# Predictions of a model fitted to DFT for known or invented materials (not simulated directly)

At the ML-r2SCAN shifted to the HSE06 gap + SOC level, Ba2Ca2BiPO (space group I4mm) shows an ideal solar cell efficiency η (thickness L = 0.5 μm, direct absorption) of 18.9 %. At the ML-r2SCAN+U level, V3P6O20 (space group C2221) shows an energy distance to the next-lowest conduction band with the same spin orientation of 0.01 eV. According to ML-r2SCAN+rVV10, C$_{14}$H$_{10}$MnN$_6$In$_2$ (space group P$\bar{1}$, triclinic) has a predicted minimum direct band gap of 1.97 eV. According to ML-r2SCAN, Mn$_4$PbAs$_2$ (manganese lead arsenide) (space group R$\bar{3}$m, rhombohedral) has a total solar absorptance of an opaque surface of 50.2 %.